Machine-learning estimates for materials that may not exist.

V6WPt in I4/mmm, (110) surface by ML-r2SCAN → work function Φ 4.1 eV
AlFeNi2 (331) surface in No. 225 by ML-r2SCAN → work function Φ 4.5 eV
Hg6Cu2Nb (103) surface in No. 71 by ML-r2SCAN → work function Φ 4.2 eV
Hf6Sn2O in P4/mnc, (101) surface by ML-r2SCAN → work function Φ 4.1 eV
Pd6Au2H in Fm-3m, (110) surface by ML-r2SCAN → work function Φ 5.0 eV
P3NiSi2 in Pnma, (102) surface by ML-r2SCAN → work function Φ 5.0 eV
HgGd (110) surface in No. 221 by ML-PBEsol → work function Φ 3.5 eV
Cu4AsP3 (010) surface in No. 71 by ML-r2SCAN → work function Φ 5.0 eV
MoMg4N5 in C2/m, (31-1) surface by ML-r2SCAN → work function Φ 4.2 eV
ZnCo5Sc6 (011) surface in No. 71 by ML-PBEsol → work function Φ 3.4 eV
Ga5Mg2P2 (112) surface in No. 123 by ML-PBEsol → work function Φ 4.1 eV
ZrInSb in P4/nmm, (112) surface by ML-r2SCAN+rVV10 → work function Φ 4.2 eV